Crystal	Symmetry	Functional	Energy of formation [eV per atom]
BaNiHf₂N₄	Cmcm	ML-r2SCAN meta-GGA	-1.30